formula; space group; case; theory; remark; result
Sr2GeSe4; P21/m, monoclinic; -; ML-HSE06; -; predicted band gap 2.2 eV
a-Hf-La-O-N (cation ratio Hf:La = 61:39, N/(N+O) = 0.13); -; -; ML-r²SCAN with HSE06's shift; "a learned potential made the glass; this method failed a lab check"; predicted Tauc gap 4.1 eV
a-LaHfTaOx (La:Hf:Ta = 53:25:22); -; -; ML-r²SCAN with HSE06's shift; "a learned potential made the glass; this method failed a lab check"; predicted Tauc gap 5.2 eV
HfMnFe; Ibam; -; ML-r2SCAN; -; phonon-limited resistivity at 300 K 42 μΩ cm
Th5In3Cu8Sn; P321; -; ML-r2SCAN; -; predicted band gap 0.0 eV
a-Si-Sr-O-N (cation ratio Si:Sr = 81:19, N/(N+O) = 0.19); -; -; ML-r²SCAN+rVV10; a learned potential made the glass; formation energy -2.6 eV/atom
ThSnSe4; Imm2; -; ML-r2SCAN; -; electronic permittivity by r2SCAN 8
AgPt13Rh3Au4; P-6; (12-30) surface; ML-r2SCAN; -; work function 5.4 eV
W3Dy2O12 (2 0 1) surface; P-421m, tetragonal; -; ML-RPBE; -; adsorption energy of O by RPBE 2.9 eV
K2CoF6; P-1; -; ML-HSE06; -; electronic permittivity 2.3
GeS2; Fdd2; Rb on S's site; ML-HSE06; further charges may be stable; transition level above valence band (0/-1) 2.1 eV
a-GaSnZnAlOx (Ga:Sn:Zn:Al = 46:28:17:9); -; -; ML-r²SCAN+rVV10; a learned potential made the glass; formation energy -2.0 eV/atom